crystal & symmetry & theory & result \\
\hline
BaAgAu2Ga & I-4m2 & ML-r²SCAN & Drude plasma frequency 4.72 eV \\
AlAu3Sr4 & Pmm2 & ML-r2SCAN, from the Fermi surface & ⟨ωp⟩ 3.42 eV \\
Mg5Ru & P6/mmm & ML-r2SCAN, from the Fermi surface & ⟨ωp⟩ 4.39 eV \\
ScUNi2Pt4Rh2 & R3m & ML-r²SCAN & Drude plasma frequency 3.25 eV \\
InPtTe & Pbca & ML-r2SCAN+rVV10 & Drude plasma frequency 1.24 eV \\
Hf5MoRu6SbV6 & Immm & ML-r²SCAN & Drude plasma frequency 2.93 eV \\
Ca4Pd5Sc & P4/mmm & ML-r2SCAN, from the Fermi surface & ⟨ωp⟩ 4.58 eV \\
CaGa4Ni4Sc & C2/m & ML-r²SCAN & Drude plasma frequency 3.98 eV \\
CuNiSi2Y & I-4m2 & ML-r²SCAN & Drude plasma frequency 5.49 eV \\
CsTe5TiU & Pmma & ML-r2SCAN+rVV10 & Drude plasma frequency 2.62 eV \\
Ca4Cr2GaPd9Si & P4/nmm & ML-r²SCAN & Drude plasma frequency 2.45 eV \\
AlFePt2 & I4/mmm & ML-r²SCAN & Drude plasma frequency 5.95 eV \\
Co2VS3 & P-3m1 & ML-r²SCAN & Drude plasma frequency 1.26 eV \\
Cu2IrSb3Sr & I4/mmm & ML-r2SCAN+rVV10 & Drude plasma frequency 3.96 eV \\
PdSe3Y4 & Cmmm & ML-r²SCAN & Drude plasma frequency 2.78 eV \\
TeCu6Ir6 & Immm & ML-r²SCAN & Drude plasma frequency 3.79 eV \\